# Machine-learning estimates for materials that may not exist (not first-principles results)

Cr2AuF12 (No. 2)
functional: ML-HSE
electronic part of the relative permittivity (εel): 2.93

Nb3GdO6 (No. 182)
functional: ML-HSE
electronic part of the relative permittivity (εel): 7.96

Er2ZnTe4 (Pnma)
functional: ML-r²SCAN
electronic part of the relative permittivity (εel): 7.86

SnC4O4Sr6 (P21/c)
functional: ML-r²SCAN+rVV10 and HSE06
electronic part of the relative permittivity (εel): 4.70